Machine-learning estimates, not calculations

- P6/mmm YB2(11-20) on R32 Ni3S2(10-11): ML-r2SCAN+rVV10 ideal work of separation 2.36 J m⁻²
- Pnma Co2Si(001) on R-3m Bi4Se3(0001): ML-r2SCAN+rVV10 ideal work of separation 1.81 J m⁻²